ML-r2SCAN+rVV10 predicts that amorphous Zr0.71Te0.29O2 (remark: a learned potential made the glass) has a mass density of 5.39 g cm⁻³.

ML-r2SCAN gives ScRh on 6H-SiC(0001) an interface energy of 1.66 J/m².

ML-r2SCAN+U predicts that GeNi2TeO6 (Pnnm) has an effective mass of a hole (m*h) of 4.0 m₀.

ML-r2SCAN gives BaSrAg2Te2F2 (P4mm) (at 300 K) a lattice thermal conductivity without isotope scattering of 0.81 W m⁻¹ K⁻¹.